Estimates, from a fitted model

For each compound: ML-estimated highest Γ-point phonon frequency [wavenumbers]; ML-estimated Debye temperature [K]; ML-estimated thermal conductivity [W/m·K]; ML-estimated modulus of compression [GPa]; ML-estimated volume per atom [Å³]
N<sub>2</sub>S = 1767 209 6.7 8.9 16.83
Lu<sub>2</sub>O<sub>5</sub>SrZn = 685 390 2.1 142 12.86
As<sub>2</sub>Cd<sub>2</sub>CuO<sub>8</sub> = 916 345 3.4 78 13.15
CoF<sub>4</sub>Ge [P4/nmm] = 626 313 2.1 43.6 13.27
Ba<sub>2</sub>NiO<sub>6</sub>S [Fm-3m] = 1016 370 2.6 87 13.66
BeNb<sub>2</sub>O<sub>8</sub>Zr [P2/c] = 927 549 3.0 194 10.89
H4AlN = 2888 409 4.8 14.0 10.44
Ga<sub>5</sub>Ge<sub>3</sub>N = 513 309 5.3 74 18.42
AgGe<sub>2</sub> = 227 245 22 77 19.46
DyMo<sub>2</sub>NaO<sub>8</sub> = 911 340 2.8 84 13.57
Sr0.0321Mg0.9679O = 513 873 18 158 9.61
GdO = 293 366 16 150 14.79
CsSn2As2 = 222 178 2.6 28.7 31.9
Y2MnCuO6 = 649 475 2.7 168 11.12
BaLi2EuFe2Ge3 = 380 248 1.7 49.8 20.4
Lu<sub>4</sub>Se<sub>3</sub> [Cmmm] = 199 228 10 76 23.6
Te<sub>0.97</sub>Co<sub>0.03</sub>O<sub>2</sub> [P4<sub>2</sub>/mnm] = 789 252 2.2 48.8 14.79
Ba<sub>0.94</sub>Sr<sub>0.06</sub>ZrGe<sub>3</sub>O<sub>9</sub> = 917 412 2.2 98 15.20
Cl<sub>6</sub>Cs<sub>2</sub>InK = 308 172 0.73 18.3 31.9
Cu<sub>2</sub>O<sub>9</sub>P<sub>3</sub> = 1270 433 4.0 50 11.47
ErILa<sub>2</sub>O<sub>4</sub> = 592 261 2.7 68 19.26
EuO<sub>3</sub>Yb = 585 380 4.2 149 13.99
B<sub>4</sub>Er<sub>3</sub>O<sub>12</sub>Y = 1304 516 3.5 168 11.13
FeO<sub>2</sub>SeY = 562 317 3.3 90 15.43
Ba<sub>0.9108</sub>Eu<sub>0.0092</sub>Rh<sub>4</sub>Sb<sub>12.04</sub> = 221 254 2.5 94 24.3
Lu<sub>3</sub>Mg<sub>2</sub>S<sub>14</sub>Sb<sub>3</sub> = 393 260 1.1 47.5 22.4
NbTe<sub>3</sub> = 232 187 9 45.5 26.6
Dy1.94Yb0.06O3 = 609 390 6.8 150 15.07
Ba2SrAl4SO11 = 1041 419 2.0 79 15.50
Hg<sub>3</sub>Li<sub>2</sub>Se<sub>4</sub> = 303 168 0.73 37.9 23.8
CaO<sub>6</sub>OsSr<sub>2</sub> = 768 397 2.6 138 13.64
Hf<sub>2</sub>O<sub>15</sub>Pb<sub>2</sub>Sm<sub>4</sub>Tb<sub>2</sub> = 703 365 1.2 133 14.60